{"formula": "amorphous silicon tellurium tantalum oxide (Si0.72Te0.22Ta0.06O2.03)", "xc": "ML-r2SCAN+rVV10", "remark": "a learned potential made the glass", "per-atom formation energy [eV atom⁻¹]": -2.56}
{"formula": "Ca-Ti glass (47 at.% Ti, balance Ca)", "xc": "ML-r²SCAN", "remark": "a learned potential made the glass", "per-atom formation energy [eV atom⁻¹]": 0.24}
{"formula": "amorphous Al31.3Si7La2.9O45.9N12.9", "xc": "ML-r2SCAN+rVV10", "remark": "a learned potential made the glass", "per-atom formation energy [eV atom⁻¹]": -2.76}
{"formula": "W-Si glass (24 at.% Si, balance W)", "xc": "ML-r²SCAN", "remark": "a learned potential made the glass", "per-atom formation energy [eV atom⁻¹]": 0.21}
{"formula": "amorphous W52Ni33Si15", "xc": "ML-r²SCAN", "remark": "a learned potential made the glass", "per-atom formation energy [eV atom⁻¹]": 0.10}
{"formula": "amorphous Ni76Al24 oxide", "xc": "ML-r2SCAN+rVV10", "remark": "a learned potential made the glass", "per-atom formation energy [eV atom⁻¹]": -1.99}
{"formula": "amorphous S-Ge-Te (23 at.% Ge and 12 at.% Te, balance S)", "xc": "ML-r2SCAN+rVV10", "remark": "a learned potential made the glass", "per-atom formation energy [eV atom⁻¹]": -0.16}
{"formula": "amorphous Zr24.7Al7.8Hf4.7Si2O33.4N27.4", "xc": "ML-r2SCAN+rVV10", "remark": "a learned potential made the glass", "per-atom formation energy [eV atom⁻¹]": -2.62}
{"formula": "amorphous W-H-C (31 at.% H and 4 at.% C, balance W, ρ = 2.381 g/cm³)", "xc": "ML-r2SCAN+rVV10", "remark": "a learned potential made the glass", "per-atom formation energy [eV atom⁻¹]": 0.42}
{"formula": "amorphous Ba-H-O-Co (16 at.% H, 15 at.% O and 12 at.% Co, balance Ba, ρ = 2.253 g/cm³)", "xc": "ML-r2SCAN+rVV10", "remark": "a learned potential made the glass", "per-atom formation energy [eV atom⁻¹]": -0.80}
{"formula": "amorphous boron zinc aluminum calcium oxide (B0.48Zn0.2Al0.17Ca0.15O1.325)", "xc": "ML-r2SCAN+rVV10", "remark": "a learned potential made the glass", "per-atom formation energy [eV atom⁻¹]": -2.64}
{"formula": "Zr-W-B glass (39 at.% W and 9 at.% B, balance Zr)", "xc": "ML-r²SCAN", "remark": "a learned potential made the glass", "per-atom formation energy [eV atom⁻¹]": 0.16}
{"formula": "amorphous In46O54", "xc": "ML-r2SCAN+rVV10", "remark": "a learned potential made the glass", "per-atom formation energy [eV atom⁻¹]": -1.58}
{"formula": "amorphous IGTO (Sn:In:Ga = 56:29:15)", "xc": "ML-r2SCAN+rVV10", "remark": "a learned potential made the glass", "per-atom formation energy [eV atom⁻¹]": -1.79}
{"formula": "amorphous Fe64Co12B15P9", "xc": "ML-r²SCAN", "remark": "a learned potential made the glass", "per-atom formation energy [eV atom⁻¹]": -0.05}
{"formula": "amorphous Hf59Ni36La5 oxide", "xc": "ML-r2SCAN+rVV10", "remark": "a learned potential made the glass", "per-atom formation energy [eV atom⁻¹]": -3.23}
{"formula": "amorphous Te68Al32 oxide", "xc": "ML-r2SCAN+rVV10", "remark": "a learned potential made the glass", "per-atom formation energy [eV atom⁻¹]": -1.67}
{"formula": "amorphous tin indium zinc tungsten oxide (Sn0.43In0.25Zn0.19W0.13O1.815)", "xc": "ML-r2SCAN+rVV10", "remark": "a learned potential made the glass", "per-atom formation energy [eV atom⁻¹]": -1.82}
{"formula": "amorphous C-Co-P (27 at.% Co and 16 at.% P, balance C)", "xc": "ML-r²SCAN", "remark": "a learned potential made the glass", "per-atom formation energy [eV atom⁻¹]": 0.31}
{"formula": "amorphous Nb70Fe30 oxynitride with 35% N", "xc": "ML-r2SCAN+rVV10", "remark": "a learned potential made the glass", "per-atom formation energy [eV atom⁻¹]": -2.00}
{"formula": "Si-Fe-La-Nb glass (29 at.% Fe, 26 at.% La and 15 at.% Nb, balance Si)", "xc": "ML-r²SCAN", "remark": "a learned potential made the glass", "per-atom formation energy [eV atom⁻¹]": -0.24}
{"formula": "amorphous Si52Al48 oxynitride with 38% N", "xc": "ML-r2SCAN+rVV10", "remark": "a learned potential made the glass", "per-atom formation energy [eV atom⁻¹]": -2.28}
{"formula": "amorphous zirconium tellurium bismuth aluminum oxide (Zr0.36Te0.33Bi0.26Al0.05O1.845)", "xc": "ML-r2SCAN+rVV10", "remark": "a learned potential made the glass", "per-atom formation energy [eV atom⁻¹]": -2.21}
{"formula": "amorphous silicon yttrium aluminum oxide (Si0.34Y0.34Al0.32O1.67)", "xc": "ML-r2SCAN+rVV10", "remark": "a learned potential made the glass", "per-atom formation energy [eV atom⁻¹]": -3.37}